Surrogate-model predictions (not first-principles results):

La6BiSb2As3 (C2/m, #12) by ML-r2SCAN+rVV10 -> estimated band gap 0.00 eV
monolayer SnS on Al(110) by ML-r2SCAN+rVV10 with HSE06 band edges (remark: this method failed a lab check) -> electron barrier 0.75 eV
amorphous Ge30S54Te16 by ML-r2SCAN+rVV10 (remark: a learned potential made the glass) -> formation energy -0.21 eV/atom
Na4VF10 (I4/m, #87) by ML-HSE06 -> estimated band gap 2.14 eV
C12H32Cl2ZnN4O6 (P-1) by ML-r2SCAN+rVV10 -> bulk modulus 15.4 GPa
lutetium oxysulphide (P-3m1, #164) by ML-r²SCAN -> mean lattice thermal conductivity with one isotope of each element at 300 K by the Boltzmann equation in r2SCAN 16.0 W/(m K)
Ba2Ti3O8 (C2/m), O vacancy, in the growth that favours it most by ML-r2SCAN with HSE06 band edges (remark: further charges may be stable) -> formation energy with Fermi level in mid gap -1.92 eV
CeAl4 (Imma, #74), (112) slab by ML-r²SCAN -> work function 3.86 eV
SrNiGe (Pnma, #62) by ML-r²SCAN -> resistivity at 300 K 71 μΩ cm
Pb4HfPt3O14 (R-3m, #166) by ML-r²SCAN -> bulk modulus 171 GPa
amorphous Ge37Sb8Te29Se26 by ML-r2SCAN+rVV10 (remark: a learned potential made the glass) -> Young's modulus 24.8 GPa
KxNa1−xSbO3 (x = 0.5)/Sr0.5Ca0.5Sn0.25Ti0.75O3 heterojunction, strained to La0.5Y0.5Sc0.5Lu0.5O3 (001) by an ML model of a dielectric-dependent hybrid + SOC (remark: this method failed a lab check) -> electron barrier from the first layer into the second 2.29 eV